Estimated by a model fitted to DFT

Crystal, Method, Remark, Work of separation [J m-2]
Td-TaIrTe4(001)/trigonal HfSe2(0001), estimated r²SCAN+rVV10, this method failed a lab check: work of separation, 0.3
cubic PtAl(100)/γ-Ni(100), estimated r²SCAN+rVV10, -, 3.9
tetragonal CdZnTe2(100) [zincblende (110)]/rhombohedral LaAlO3(11-20), estimated r²SCAN+rVV10, -, 0.6
I4/mcm Ni2B(101) on P63/mmc RhTe(10-11), estimated r²SCAN+rVV10, -, 3
P-62m TaN(10-10) on Cmc21 Ge2ON2(100), estimated r²SCAN+rVV10, this method failed a lab check: work of separation, 3.8
hexagonal Hf(10-11)/cubic SrHg(111), estimated r²SCAN+rVV10, -, 2
tetragonal Nb4O5(201)/tetragonal Sn(100), estimated r²SCAN+rVV10, -, 1.3
Al(001) on an Y2Si2O7(110) substrate, estimated r²SCAN+rVV10, this method failed a lab check: a work of adhesion's change between two substrates, 0.9